Every entry in this file is a machine-learned estimate of what the listed functional would return, not a calculated or measured result. Some random noise has been added.

In this work, the binding energy (positive if they attract) (between neutral defects) for the complex formed by a P-on-O substitution and an interstitial Cu atom (P_O–Cu_i) in baddeleyite (zirconium(IV) oxide) at the estimated hybrid DFT (HSE06) level is about 2.8 eV.
Estimated hybrid DFT (HSE06) | a La–Y defect pair (La_Ge–Y_Si) in zincblende SiGe (alloy in an ordered configuration) | binding energy of the complex (neutral defects, energy released on pairing) | about 2.60 eV
Estimated hybrid DFT (HSE06) binding energy (positive if they attract) (between neutral defects) for a nearest-neighbor Si$_{O}$–Cu$_{Hf}$ pair in HfZrO$_{4}$ (Pc, no. 7, ordered alloy phase): 5.2 eV.
Within the estimated hybrid DFT (HSE06) approximation, the association energy (neutral defects, energy cost of separating the pair) for Sc in an interstitial position neighboring Pd in an interstitial position in rutile SnO2 takes the value 1.00 eV.
The estimated hybrid DFT (HSE06) functional places the binding energy of the complex (energy released on pairing) for neutral pair from neutral constituents for the Ba_Mg-Sr_Mg associate in rock-salt MgO at about 0.97 eV.
The estimated hybrid DFT (HSE06) prediction for the incremental interstitial binding energy of diamond-cubic Ge (Fd-3m) containing the S interstitial attached to a vacant site bordered by two Te in substitutional positions (remark: all defects neutral) is 2.2 eV.
For the Cu(111)/Zr-terminated ZrB2(0001) interface with a sheet density of 1.2e15 N atoms per cm² (remark: this method has passed no lab check, and failed one on pairs that react), the relaxed interfacial work of separation at the estimated r2SCAN+rVV10 level of theory is 2.70 J m-2.
Evaluating the segregation energy (best interface site versus semiconductor bulk, negative values favour pile-up) for Sn occupying one Si site at the interface that Si(111) forms with Li (remark: an idealized interface) with estimated DFT (r2SCAN) gives about -1.1 eV.
In this work, the relaxed interfacial work of separation for NiAl(110) on Ta2C(01-11) with F at an areal density of 13.6 nm^-2 between them (remark: this method has passed no lab check, and failed one on pairs that react) at the estimated r2SCAN+rVV10 level is 1.0 J m-2.
Based on estimated hybrid DFT (HSE06), the binding energy of the complex (neutral defects, isolated defects minus complex) for the chromium–vacancy complex (Cr$_\text{Zn}$–V$_\text{Zn}$) in ZnTe is estimated at 2.1 eV.
Estimated DFT (r2SCAN) relaxed adhesion energy (work per area to split the interface, minimized over which surface keeps the impurity) for the Ni(001)/TiO2-terminated BaTiO3(001) interface after the addition of Ti at an areal density of 8.8 nm^-2 (remark: not checked against measurements): 3.0 J m-2.
Applied to the Cr(Hf)–Cr(i) pair in hafnium oxide (HfO2) (Pca2_1), estimated hybrid DFT (HSE06) gives the E_bind (neutral pair from neutral constituents, > 0 is attractive) as 7.2 eV.
If you need the segregation energy (best interface site versus semiconductor bulk, negative values favour pile-up) for a substitutional Sb atom at the junction of Al0.6Ti0.4O1.7 and Si(001) (remark: an idealized interface; a learned potential made the glass), estimated DFT (r2SCAN) gives -0.24 eV.
What does estimated hybrid DFT (HSE06) give for the binding energy (> 0 is attractive) for neutral pair from neutral constituents of Ge-site Co adjacent to the Pt interstitial (Co_Ge–Pt_i) in zinc-blende Si0.5Ge0.5 (modeled as an ordered alloy)? 1.59 eV.
The entry for interstitial B where Dy2O3 meets SiGe(001) (remark: an idealized interface; a learned potential made the glass) records the estimated DFT (r2SCAN) segregation energy per dopant atom as -2.5 eV.
